Estimates from a network trained on simulations for real and hypothetical materials

With ML-r²SCAN with hybrid band edges, we obtain for an amorphous Al₀.₇V₀.₃O₁.₈ gate dielectric on Si (remark: a learned potential made the glass; this method failed a lab check) a ΔEc (Al₀.₇V₀.₃O₁.₈ relative to Si) of 0.52 eV.

Calculations on TiP₃N₆ [C2, No. 5] with ML-r²SCAN+rVV10 yield a heat of formation of -0.75 eV atom⁻¹.

Calculations on the point defect Li_Mg in ordered Mg₀.₇₅Zn₀.₂₅Se [P-43m, No. 215] with ML-r²SCAN+rVV10 with HSE06 band edges (remark: further charges may be stable) yield a (0/-) defect level above the top of the valence band of 0.95 eV.

With ML-r²SCAN+rVV10 with HSE06 band edges, we obtain for a cubic CdS(100)/cubic NaCl(100) junction a ΔEv (CdS relative to NaCl) of 2.17 eV.

Calculations on AlN(0001) covered by HfAl₃ with ML-r²SCAN with HSE06 band edges (remark: this method failed a lab check) yield an n-type Schottky barrier height of 2.61 eV.

Calculations on NaSbO3/K0.5Na0.5SbO3 on LaAlO3(001) with an ML model of a dielectric-dependent hybrid + SOC (remark: this method failed a lab check) yield a ΔEv (NaSbO₃ relative to K₀.₅Na₀.₅SbO₃) of -0.22 eV.

Calculations on the point defect Hᵢ in GaSe₂ (gallium selenide) [P1, No. 1] with ML-r²SCAN+rVV10 with HSE06 band edges (remark: further charges may be stable) yield a (0/-) defect level above the top of the valence band of 0.95 eV.

With ML-r2SCAN, we obtain for the Ta-Hf-Mo compound Ta₃Hf₂Mo [Cmmm, No. 65] a predicted band gap of 0.00 eV.

Calculations on F-43m BeS(110) on Fm-3m TbN(100), fit 2 with ML-r²SCAN+rVV10 with HSE06 band edges (remark: 4f levels left out) yield a ΔEv (BeS relative to TbN) of -1.76 eV.

With ML-r2SCAN, we obtain for a crystalline AgTi electrode on amorphous HfO₂ (remark: a learned potential made the glass; this method failed a lab check) an effective gate work function φm,eff of 3.68 eV.

With ML-r²SCAN+rVV10, we obtain for glassy BSiOxNy (B:Si = 54:46, O:N = 76:24) (remark: a learned potential made the glass) a density ρ of 2.12 g/cm^3.

Calculations on amorphous Y0.9La0.1O1.5 on 4H-SiC with ML-r²SCAN with hybrid band edges (remark: a learned potential made the glass; this method failed a lab check) yield a ΔEc (Y₀.₉La₀.₁O₁.₅ relative to 4H-SiC) of -0.14 eV.

With ML-r²SCAN+rVV10 with HSE06 band edges, we obtain for bcc Nb(110) deposited on cubic YP(100) (remark: this method failed a lab check) an n-type Schottky barrier height of -0.18 eV.

With ML-r²SCAN with HSE06 band edges, we obtain for AlN(0001) covered by Au₂Ga (remark: this method failed a lab check) an n-type Schottky barrier height of 2.48 eV.

Calculations on AuC₂NH₈I₂Br [P1, No. 1] with ML-r2SCAN yield a predicted band gap of 1.14 eV.

Calculations on amorphous SiO2/HfO2 with an oxide layer of 50% Lu and 50% Mo with ML-r2SCAN (remark: a learned potential made the glass; this method failed a lab check; the HfO2 is largely crystalline) yield a Vth change of -0.119 V.

With ML-r²SCAN+rVV10, we obtain for TcBrF₃ [Pmn2₁, No. 31] a hole effective mass mh* of 6.8 m0.

With ML-HSE06, we obtain for Cd₅Ti₂O₁₀ (cadmium titanium oxide) [C222₁, No. 20] a high-frequency dielectric constant of 4.43.

Calculations on K₂Sn₂Te₃ (potassium tin telluride) [P2₁3, No. 198] with ML-r²SCAN, quasi-harmonic to first order yield an average linear CTE at 300 K (r2SCAN) of 30.0 10⁻⁶/K.

Calculations on Sb3In on amorphous Al2O3 with ML-r2SCAN (remark: a learned potential made the glass) yield an unrelaxed interfacial separation energy per unit area of 0.43 J/m2.

Calculations on glassy HfSiOxNy (Hf:Si = 93:7, O:N = 55:45) with ML-r²SCAN+rVV10 (remark: a learned potential made the glass) yield a density ρ of 9.66 g/cm^3.

Calculations on glassy Zn₀.₆₆Ta₀.₃₄O₁.₅₁ with ML-r²SCAN+rVV10 (remark: a learned potential made the glass) yield a density ρ of 6.83 g/cm^3.

Calculations on I4/mcm Mo5Si3(100) on R-3c AlF3(01-12) with ML-r²SCAN+rVV10 (remark: this method failed a lab check) yield an ideal work of separation (W_sep) of 0.73 J/m2.

With ML-r²SCAN with HSE06's shift, we obtain for a-SiO2-La2O3 (molar ratio 67.5:32.5) (remark: a learned potential made the glass; this method failed a lab check) a predicted Tauc optical gap of 6.26 eV.